{"formula": "La3Pt3Al8", "sg": "C2/m", "xc": "ML-r2SCAN", "square root of the mean-square Fermi velocity [×10⁵ m/s]": 4.02}
{"formula": "PdAlAuIn", "sg": "F-43m", "xc": "ML-r2SCAN", "square root of the mean-square Fermi velocity [×10⁵ m/s]": 12.9}
{"formula": "Ag2CuMnF8", "sg": "C2", "xc": "ML-r²SCAN+U", "square root of the mean-square Fermi velocity [×10⁵ m/s]": 1.02}
{"formula": "Ba2Sn9GePd4Au3", "sg": "Cmcm", "xc": "ML-r2SCAN", "square root of the mean-square Fermi velocity [×10⁵ m/s]": 5.24}